amorphous Hf$_{0.8}$Si$_{0.2}$O$_{1.45}$N$_{0.36}$–Ge interface / ML-r²SCAN with hybrid band edges (remark: a learned potential made the glass; this method failed a lab check) / conduction band offset (CBO, Hf$_{0.8}$Si$_{0.2}$O$_{1.45}$N$_{0.36}$ relative to Ge) 2.43 eV
amorphous Lu$_{0.6}$Hf$_{0.4}$O$_{1.24}$N$_{0.31}$–InGaSb$_{2}$ interface / ML-r²SCAN with hybrid band edges (remark: a learned potential made the glass; this method failed a lab check) / conduction band offset (CBO, Lu$_{0.6}$Hf$_{0.4}$O$_{1.24}$N$_{0.31}$ relative to InGaSb$_{2}$) 2.62 eV
amorphous Nb$_{0.9}$Al$_{0.1}$O$_{2.4}$–4H-SiC interface / ML-r²SCAN with hybrid band edges (remark: a learned potential made the glass; this method failed a lab check) / conduction band offset (CBO, Nb$_{0.9}$Al$_{0.1}$O$_{2.4}$ relative to 4H-SiC) -0.21 eV
amorphous Lu$_{2}$O$_{3}$–In$_{2}$AsP interface / ML-r²SCAN with hybrid band edges (remark: a learned potential made the glass; this method failed a lab check) / conduction band offset (CBO, Lu$_{2}$O$_{3}$ relative to In$_{2}$AsP) 2.68 eV